Estimates for ideal, clean interfaces

{"formula": "Re(10-11) deposited on Cu2ZnSnSe4(100)", "xc": "surrogate r²SCAN+rVV10", "remark": "this method failed a lab check: work of separation", "work of separation [J/m²]": 2.85}
{"formula": "ScAl3(111) deposited on LaRh(001)", "xc": "surrogate r²SCAN+rVV10", "work of separation [J/m²]": 2.28}
{"formula": "I4/mcm CuAl2(211) on P-3m1 Ag2F(01-11)", "xc": "surrogate r²SCAN+rVV10", "work of separation [J/m²]": 2.17}
{"formula": "PtTe2(0001) deposited on hexagonal Co(10-10)", "xc": "surrogate r²SCAN+rVV10", "work of separation [J/m²]": 1.72}